Estimates, from a fitted model

B₂H₄O₉Si₂ displays an ML-estimated static dielectric constant ε_s of 4.05.
At room temperature, AlS₃Yb has an ML-estimated zero-frequency dielectric constant of 13.